Zr2FePdSb2 in I-42d was studied in ML-r²SCAN, where its electron effective mass in the ab plane equals 1.10 m_0.
Within ML-r²SCAN+rVV10, Cs2LuScS4 in P-3m1 is found to have an electron effective mass in the ab plane of 0.54 m_0.